Estimates, from a fitted model

# ML-estimated bulk modulus B [GPa]; ML-estimated heat of formation [eV per atom]; ML-estimated Debye temperature [kelvin]
CePdSi2: 112 -0.9 330
Te₀.₈S₀.₂: 19.8 0.00 150
Ca₄Ta₂Cu₉O₁₈ (calcium tantalum copper oxide): 127 -1.9 400
NaV(PbO3)2 (C2/c): 53 -1.8 260
B0.8C0.2N0.67: 328 -1.1 1700
Hg₃Cr₂F₁₂ (mercury chromium fluoride): 54 -2.2 210
intermetallic Ti₀.₄₁V₀.₅₉: 131 -0.02 300
KCaF₃ (potassium calcium fluoride): 50 -3.7 420
SiAsS₃: 15.1 -0.50 220
intermetallic MnNiRh: 160 -0.22 380
Si₃ZnO₇: 114 -2.9 570
Hf2Tm2O7: 174 -3.8 460
MnPdO₃ (manganese palladium oxide): 158 -1.3 440
Al₀.₉₈Sb₀.₀₂ (aluminum antimonide): 76 -0.06 420
Sn₂Mg₂PAs₃: 56 -0.39 280
TmSbO₃: 66 -2.7 290